The numbers that follow are not calculations or measurements: all are machine-learned estimates of what the specified method would give. Some random noise has been added.

Within surrogate r²SCAN+rVV10, the work of separation (relaxed, with the impurity staying on whichever surface gives the lower energy) for the interface between Cu(001) and NiSi(011) (MnP structure) containing F impurities at 5.3e14 cm⁻² (remark: this method has passed no lab check, and failed one on pairs that react) comes to 0.72 J/m².
For the relaxed separation energy per unit area of the Y(0001)/MgO(001) (rock salt structure) stack with F at 13.6 atoms per nm² between the layers (remark: not checked against measurements), surrogate r²SCAN yields 0.45 J/m².
Result for a vacancy of As next to interstitial F in CuAu-I ordered InGaAs2 (P-4m2, an ordered alloy), surrogate HSE06 level, pair binding energy (positive = bound) for neutral pair from neutral constituents: about 2.1 eV.
Our surrogate HSE06 estimate of the complex binding energy for neutral pair from neutral constituents (isolated defects minus complex) for the (As_S + Mn_W) complex in 2H-tungsten(IV) sulfide is 0.80 eV.
